{"compound": "Ag2U3MoO12", "space_group": "R-3m", "method": "ML-r2SCAN+U shifted to the HSE06 gap", "threshold energy for direct absorption of 1 per micrometer [eV]": 1.55}
{"compound": "Rb2BiUO6", "space_group": "P3, #143", "method": "ML-r2SCAN shifted to the HSE06 gap", "threshold energy for direct absorption of 1 per micrometer [eV]": 2.79}
{"compound": "Sm2Co(SO4)2(TeO3)2", "space_group": "P-1", "method": "ML-r2SCAN+U shifted to the HSE06 gap", "threshold energy for direct absorption of 1 per micrometer [eV]": 5.16}
{"compound": "orthorhombic copper zinc silicon sulfide", "method": "ML-r2SCAN shifted to the HSE06 gap", "threshold energy for direct absorption of 1 per micrometer [eV]": 2.85}
{"compound": "Rb2CeCuCl8", "space_group": "P-1", "method": "ML-r2SCAN+rVV10 shifted to the HSE06 gap", "threshold energy for direct absorption of 1 per micrometer [eV]": 2.60}
{"compound": "ordered Zn0.5Cd0.5F2", "space_group": "P4/nmm, #129", "method": "ML-r2SCAN+rVV10 shifted to the HSE06 gap", "threshold energy for direct absorption of 1 per micrometer [eV]": 6.27}
{"compound": "Ca6Ga2As2Se5", "space_group": "P63/mmc", "method": "ML-r2SCAN+rVV10 shifted to the HSE06 gap", "threshold energy for direct absorption of 1 per micrometer [eV]": 1.79}
{"compound": "Ti12In4Si2As6O43", "space_group": "P-1, #2", "method": "ML-r2SCAN shifted to the HSE06 gap", "threshold energy for direct absorption of 1 per micrometer [eV]": 3.72}
{"compound": "CdGa3Cu3O10", "space_group": "Pa-3", "method": "ML-r2SCAN shifted to the HSE06 gap", "threshold energy for direct absorption of 1 per micrometer [eV]": 2.47}
{"compound": "LaBiF6", "space_group": "P-3, #147", "method": "ML-r2SCAN shifted to the HSE06 gap", "threshold energy for direct absorption of 1 per micrometer [eV]": 6.88}
{"compound": "K3Ca2PaS6", "space_group": "C2/m, #12", "method": "ML-r2SCAN+rVV10 shifted to the HSE06 gap", "threshold energy for direct absorption of 1 per micrometer [eV]": 3.70}
{"compound": "Rb7Cd7In7GaAs15", "space_group": "R3, #146", "method": "ML-r2SCAN+rVV10 shifted to the HSE06 gap", "threshold energy for direct absorption of 1 per micrometer [eV]": 0.79}
{"compound": "KRb6Sr3U3NbTe14", "space_group": "Cc, #9", "method": "ML-r2SCAN+rVV10 shifted to the HSE06 gap", "threshold energy for direct absorption of 1 per micrometer [eV]": 1.35}
{"compound": "CaTaSiO4N", "space_group": "C2/c, #15", "method": "ML-r2SCAN shifted to the HSE06 gap", "threshold energy for direct absorption of 1 per micrometer [eV]": 4.30}
{"compound": "Sr6Zn3I5N3Cl4", "space_group": "P1", "method": "ML-r2SCAN+rVV10 shifted to the HSE06 gap", "threshold energy for direct absorption of 1 per micrometer [eV]": 4.03}
{"compound": "YGaH6", "space_group": "Pccn, #56", "method": "ML-r2SCAN shifted to the HSE06 gap", "threshold energy for direct absorption of 1 per micrometer [eV]": 3.71}